# Learned estimates of DFT results (not simulated directly)

With ML-HSE06, we obtain for the (0001) facet of Fe₄B₂O₉ [P-3c1] (from the bulk band edges) an ionization potential of 6.7 eV.
Calculations on Ba₂TiPoO₆ [Fm-3m] with ML-r2SCAN yield an electron effective mass of 1.2 m₀.
With ML-r²SCAN+rVV10, we obtain for amorphous P47Se53 (remark: a learned potential made the glass) a density of 3.6 g/cm3.
Calculations on the (11-20) facet of CaYSi₄N₇ [P6₃mc] with ML-r2SCAN yield a surface formation energy of 1.9 J/m².
Calculations on La₁₂Co₁₃Sn₃Ge₂ [Cmmm] with ML-r2SCAN yield a B0 of 64 GPa.
With ML-HSE06 with spin–orbit coupling, we obtain for the In₀.₃₇₅Ga₀.₆₂₅As/ZnSe heterojunction, (001) orientation, at the in-plane lattice constant of GaAs (remark: this method failed a lab check) a barrier height for electrons going from In₀.₃₇₅Ga₀.₆₂₅As to ZnSe of 0.5 eV.
Calculations on Zr₅ZnSn₃ [C2/m] with ML-r2SCAN yield a predicted band gap of 0.0 eV.
With ML-r²SCAN+U, we obtain for BaLaF₅ [P6₃/mmc] a predicted band gap of 6.9 eV.
Calculations on the LaInO₃/BaSnO₃ heterojunction, (001) orientation, at the in-plane lattice constant of LaYO₃ with an ML model of a dielectric-dependent hybrid with spin–orbit coupling (remark: this method failed a lab check) yield a barrier height for holes going from LaInO₃ to BaSnO₃ of 0.5 eV.
Calculations on Sm2ReBC [Pnma] with ML-r2SCAN yield a shear elastic modulus of 61 GPa.
Calculations on Cu (001) on top of InTaO₄ (010) (wolframite structure) with ML-r²SCAN+rVV10 (remark: this method failed a lab check) yield a work of separation of 1.4 J/m².
Calculations on monolayer GeSe on Y(10-10) with ML-r²SCAN+rVV10 yield a work of separation without relaxation of 4.8 J/m².
With ML-r2SCAN, we obtain for amorphous In₇Ge₂₃Se₃₁S₃₉ (at.%) (remark: a learned potential made the glass) an εs of 8.
Calculations on K₄TlZnF₇ [Pccn] (at a temperature of 300 K) with ML-r2SCAN yield an isotopically pure lattice thermal conductivity of 0.8 W/(m·K).
With ML-r²SCAN+rVV10, we obtain for Cc Ga₂Se₃ (010) grown on P-3m1 ZrTe₂ (0001) (remark: this method failed a lab check) a work of separation of 0.2 J/m².
Calculations on MgMoCN [Pmm2] with ML-r2SCAN yield a predicted band gap of 0.0 eV.